Machine-learning estimates, not calculations

* In(001) grown on SrMoO4(001): ML-estimated r2SCAN+rVV10 (remark: this method failed a lab check: work of separation) work of interfacial separation 0.36 J m⁻²
* Mo2B(211) grown on TbZn(100): ML-estimated r2SCAN+rVV10 work of interfacial separation 3.64 J m⁻²
* BaF2(110) grown on ZnRh2O4(110): ML-estimated r2SCAN+rVV10 work of interfacial separation 1.38 J m⁻²
* NiGe(001) grown on BaCO3(100): ML-estimated r2SCAN+rVV10 (remark: this method failed a lab check: work of separation) work of interfacial separation 0.55 J m⁻²
* P41212 Ti5Si4(100) on R-3m NaHoS2(0001): ML-estimated r2SCAN+rVV10 (remark: this method failed a lab check: work of separation) work of interfacial separation 1.06 J m⁻²
* Tl(0001)/C-terminated W2C(110) interface: ML-estimated r2SCAN+rVV10 (remark: this method has passed no lab check, and failed one on pairs that react) work of separation (WoS) 1.52 J m⁻²
* BP(110) grown on CdZnTe2(100) [zincblende (110)]: ML-estimated r2SCAN+rVV10 work of interfacial separation 0.84 J m⁻²
* Fe(110) on NiSi(111) (MnP structure): ML-estimated r2SCAN+rVV10 (remark: this method has passed no lab check, and failed one on pairs that react) work of separation (WoS) 4.07 J m⁻²
* P21/m MoTe2(001) on P63/m Ba4Ta2O9(0001): ML-estimated r2SCAN+rVV10 (remark: this method failed a lab check: work of separation) work of interfacial separation 0.37 J m⁻²
* β-Co(110) grown on Cr3Si(110): ML-estimated r2SCAN+rVV10 work of interfacial separation 6.02 J m⁻²
* Nb(110) grown on NbGe2(10-10): ML-estimated r2SCAN+rVV10 work of interfacial separation 3.69 J m⁻²
* Ti3InN(110) grown on Au(100): ML-estimated r2SCAN+rVV10 work of interfacial separation 4.01 J m⁻²
* YSe(100) grown on ZrAl3(001): ML-estimated r2SCAN+rVV10 work of interfacial separation 1.99 J m⁻²
* cubic TaN(100) grown on GeSe(001): ML-estimated r2SCAN+rVV10 (remark: this method failed a lab check: work of separation) work of interfacial separation 0.89 J m⁻²
* Ag2F(10-10) grown on Nd2O2S(0001): ML-estimated r2SCAN+rVV10 (remark: this method failed a lab check: work of separation) work of interfacial separation 1.34 J m⁻²
* Pd2Si(10-10) grown on GaS(0001): ML-estimated r2SCAN+rVV10 (remark: this method failed a lab check: work of separation) work of interfacial separation 0.75 J m⁻²
* ZrTe(10-10) grown on CoGe2(201): ML-estimated r2SCAN+rVV10 work of interfacial separation 0.82 J m⁻²
* Mo(100) grown on BaAgSb(0001): ML-estimated r2SCAN+rVV10 (remark: this method failed a lab check: work of separation) work of interfacial separation 1.17 J m⁻²
* Rh(001)/PdSi(111) interface: ML-estimated r2SCAN+rVV10 (remark: this method has passed no lab check, and failed one on pairs that react) work of separation (WoS) 4.41 J m⁻²
* PtS2(0001) grown on ZnSiO3(110): ML-estimated r2SCAN+rVV10 work of interfacial separation 0.37 J m⁻²
* Nb5Si3(110) grown on Ra(110): ML-estimated r2SCAN+rVV10 work of interfacial separation 1.7 J m⁻²
* P4/mmm K2PdCl4(001) on Fm-3m LiCl(100): ML-estimated r2SCAN+rVV10 work of interfacial separation 0.19 J m⁻²
* CdP2(110) grown on ZnO(11-20): ML-estimated r2SCAN+rVV10 work of interfacial separation 0.73 J m⁻²
* Ta(111) grown on PrMg(110): ML-estimated r2SCAN+rVV10 work of interfacial separation 2.81 J m⁻²
* Zr(10-11) grown on TiRe(110): ML-estimated r2SCAN+rVV10 work of interfacial separation 4.44 J m⁻²
* HfW2(110) grown on Li3Sb(110): ML-estimated r2SCAN+rVV10 (remark: this method failed a lab check: work of separation) work of interfacial separation 2.11 J m⁻²
* Ta(100) grown on PtIn2(111): ML-estimated r2SCAN+rVV10 work of interfacial separation 3.15 J m⁻²
* P-3m1 NiTe2(0001) on Pm-3n Nb3Te(111): ML-estimated r2SCAN+rVV10 work of interfacial separation 2.53 J m⁻²
* Rh(111) on TaN(10−10) (tungsten carbide structure): ML-estimated r2SCAN+rVV10 (remark: this method has passed no lab check, and failed one on pairs that react) work of separation (WoS) 2.84 J m⁻²
* WSi2(101) grown on As2O5(110): ML-estimated r2SCAN+rVV10 (remark: this method failed a lab check: work of separation) work of interfacial separation 2.9 J m⁻²
* P63/mmc Ti2AlN(0001) on Imm2 Cu2SnTe3(101): ML-estimated r2SCAN+rVV10 work of interfacial separation 2.95 J m⁻²
* Ca2SnO4(010) grown on Mg2GeO4(111): ML-estimated r2SCAN+rVV10 work of interfacial separation 2.42 J m⁻²